A fitted model's guesses for materials that may not exist (not calculations).

At the ML-r2SCAN level, AlIr₂ (space group I4/mmm) shows an interband ε2 at 1.5 eV of 23. According to ML-r2SCAN, Ir₁₀Ag₅Zn₅La₄ (space group Cmcm) has an interband ε2 at 1.5 eV of 33. According to ML-r2SCAN+rVV10, YLa₄As₅ (space group Cmm2) has an interband ε2 at 1.5 eV of 9. According to ML-r2SCAN, ZnCu₇ (space group Fm3̄m) has an interband ε2 at 1.5 eV of 2.2.